Surrogate-model predictions

Formula & Method & Remark & Interfacial work of separation [J/m²] \\
\hline
cubic KMnF$_{3}$ (111)/trigonal CaMg$_{2}$As$_{2}$ (0001) junction & ML-predicted r2SCAN+rVV10 & - & 1 \\
I4/mmm HfH2(101) on Pnma SrHfO3(010) & ML-predicted r2SCAN+rVV10 & this method failed a lab check: work of separation & 1.5 \\
cubic ThRh$_{3}$ (110)/orthorhombic LaRh (111) junction & ML-predicted r2SCAN+rVV10 & - & 3.2 \\
cubic PaN (100)/cubic Bi$_{2}$Ir$_{2}$O$_{7}$ (100) junction & ML-predicted r2SCAN+rVV10 & - & 4.4 \\
cubic PdSb$_{2}$ (111)/hexagonal BaAgP (0001) junction & ML-predicted r2SCAN+rVV10 & this method failed a lab check: work of separation & 1 \\
rock salt-type KCl (110) with an Ir (001) overlayer & ML-predicted r2SCAN+rVV10 & this method failed a lab check: a work of adhesion's change between two substrates & 0.7 \\
α-MoB-type MoB (110) with a Cu (111) overlayer & ML-predicted r2SCAN+rVV10 & this method has passed no lab check, and failed one on pairs that react & 3.5 \\
cubic HfN (100)/hexagonal MoC (10-10) junction & ML-predicted r2SCAN+rVV10 & - & 3.6 \\
tetragonal TiH$_{2}$ (112)/hexagonal Cr$_{2}$AlC (10-10) junction & ML-predicted r2SCAN+rVV10 & - & 1.7 \\
hexagonal CdS (11-20)/tetragonal PtS (001) junction & ML-predicted r2SCAN+rVV10 & - & 0.9 \\
cubic PaAs (100)/cubic PrH$_{2}$ (111) junction & ML-predicted r2SCAN+rVV10 & - & 1.4 \\
Fm-3m BaF2(110) on R-3m SrCeN2(10-14) & ML-predicted r2SCAN+rVV10 & - & 0.7 \\
tetragonal Sr$_{2}$Nb$_{5}$O$_{9}$ (001)/orthorhombic Hf$_{3}$AlN (021) junction & ML-predicted r2SCAN+rVV10 & - & 2.4 \\
orthorhombic CaSO$_{4}$ (100)/orthorhombic KAuO$_{2}$ (001) junction & ML-predicted r2SCAN+rVV10 & - & 0.4 \\
orthorhombic HfSi (001)/tetragonal MnIr (112) junction & ML-predicted r2SCAN+rVV10 & - & 3.9 \\
CrB-type VB (111) with a CoAl (110) overlayer & ML-predicted r2SCAN+rVV10 & this method has passed no lab check, and failed one on pairs that react & 4.5 \\
anti-rutile-type Ti$_{2}$N (101) with a Ru (0001) overlayer & ML-predicted r2SCAN+rVV10 & this method has passed no lab check, and failed one on pairs that react & 4.1 \\
orthorhombic Cu$_{2}$GeTe$_{3}$ (101)/tetragonal MoO$_{2}$ (100) junction & ML-predicted r2SCAN+rVV10 & - & 0.6 \\
orthorhombic TaB (010)/cubic SrF$_{2}$ (110) junction & ML-predicted r2SCAN+rVV10 & this method failed a lab check: work of separation & 0.8 \\
cubic RbI (110)/monoclinic ScTaO$_{4}$ (010) junction & ML-predicted r2SCAN+rVV10 & - & 0.5 \\
Pm-3m Ni3Si(110) on P3221 SiO2(10-11) & ML-predicted r2SCAN+rVV10 & this method failed a lab check: work of separation & 2.5 \\
hexagonal MoN (11-20)/tetragonal TiSb$_{2}$ (110) junction & ML-predicted r2SCAN+rVV10 & - & 2.8 \\
orthorhombic Nb$_{2}$B$_{3}$ (010)/monoclinic Nb$_{2}$Se (100) junction & ML-predicted r2SCAN+rVV10 & - & 3.2 \\
cubic V$_{3}$Si (110)/cubic CsCl (110) junction & ML-predicted r2SCAN+rVV10 & this method failed a lab check: work of separation & 0.7 \\